Estimates only: a machine-learned model predicted what each named method would give, and no value below is a calculation or measurement. Some random noise has been added.

Note that the estimated r²SCAN relaxed separation work for Rh (111) bonded to TiO2 (101) (rutile structure) with 5.0 atoms/nm² of N in between (remark: not checked against measurements) is 0.9 J m-2.
At the estimated HSE06 level, the binding energy (positive if they attract) (between neutral defects) for H_Si–Hf_i in zinc blende SiGe (F-43m, ordered alloy) is about 3.15 eV.
In the estimated r²SCAN description of the Zn_i defect at the MnSi (FeSi type)/SiGe (100) interface (remark: an idealized interface), the interfacial segregation energy (energy at the preferred interface site, taking the semiconductor interior as zero) is -2.2 eV.
For a system consisting of Ga (010) on TiSi (001) (FeB type) with 8.5 atoms/nm² of Ti between them (remark: not checked against measurements), the estimated r²SCAN work of separation (relaxed separated slabs minus the joined interface, per unit area, with the impurity on its preferred side) is about 3.23 J m-2.
Result for the W interstitial complexed with a substitutional Zr impurity at the Y site in C-type yttria, estimated HSE06 level, binding energy for neutral pair from neutral constituents (energy released on pairing): 0.2 eV.
The short answer is that the estimated r²SCAN relaxed work of separation (cost per unit area of detaching the film, with the impurity on the more favourable face) for an interface holding S at 0.89 monolayer coverage between Nb (110) and MgTiO3 (10-14) (ilmenite type) (remark: not checked against measurements) is about 0.50 J m-2.
Q: What is the estimated r²SCAN relaxed separation work (lower of the values for leaving the impurity on the film or on the substrate) for Pd (111) in contact with SrSnO3 (001) (orthorhombic perovskite type) across an interface containing Cr at a dose of 5.4e14 cm^-2 (remark: not checked against measurements)? A: 1.97 J m-2.
Going by estimated r2SCAN+rVV10, the separation energy per unit area (after relaxation, impurity kept on the side that minimizes the energy) for the V (110)-on-TiO2 (100) (rutile structure) interface carrying a sheet density of 4.9e14 C atoms per cm² (remark: this method failed a lab check: a work of adhesion's change between two substrates) should be about 2.3 J m-2.
The estimated r²SCAN functional places the bulk-to-interface segregation energy for substitutional C on the Si site at the interface of Sr on Si (100) (remark: an idealized interface) at -0.71 eV.
This section concerns a single Na interstitial placed at the NiGe (MnP type)-on-Si (100) interface (remark: an idealized interface), whose interfacial segregation energy in estimated r²SCAN is about -1.8 eV.
